These calculated values have been blurred a little, so none is exact

1. alpha-quartz SiO2 (P3221), Ge_Si-P_Si pair: approximate HSE06 neutral-state association energy 0.93 eV
2. β-Ga2O3 (C2/m), complex of zinc at a gallium site and substitutional zinc on the gallium sublattice: approximate HSE06 binding energy, neutral complex from neutral partners 0.92 eV
3. β-Si3N4, C occupying one N site with C occupying one Si site as its nearest neighbour: approximate HSE06 energy gain upon C_N(+1) + C_Si(+1) → C_N–C_Si(+2) 0.33 eV
4. HfZrO4 (Pc), Al occupying one Zr site and the F_O substitutional defect on neighbouring sites, an ordered alloy: approximate HSE06 binding energy (positive if they attract) (Al_Zr(-1) + F_O(+1) → Al_Zr–F_O(0)) 0.97 eV
5. α-Al2O3, C at an Al site next to substitutional Y on the Al sublattice: approximate HSE06 (remark: C_Al–Y_Al(-5) can rearrange into a lower defect; C_Al–Y_Al(-5) has rearranged away from the named sites; the host may rearrange around C_Al–Y_Al(-5); C_Al–Y_Al(-5) may not be converged; the host may rearrange around C_Al(-3)) binding energy for C_Al(-3) + Y_Al(0) + 2 e⁻ → C_Al–Y_Al(-5) 3.39 eV
6. diamond cubic Si (Fd-3m), nearest-neighbor pair of an oxygen interstitial and a H_i interstitial: approximate HSE06 complex binding energy with E_F at mid-gap 0.09 eV
7. monoclinic HfO2 (P21/c), C_O-H_i complex: approximate HSE06 (remark: C_O–H_i(+7) may not be converged; the host may rearrange around C_O(+6); C_O(+6) may not be converged) fixed-charge binding energy for C_O(+6) + H_i(+1) → C_O–H_i(+7) -1.62 eV
8. wurtzite GaN (P63mc), As on N's site next to Li on Ga's site: approximate HSE06 (remark: As_N–Li_Ga can rearrange into a lower defect) complex binding energy, As_N(0) + Li_Ga(-1) → As_N–Li_Ga(-1) 1.06 eV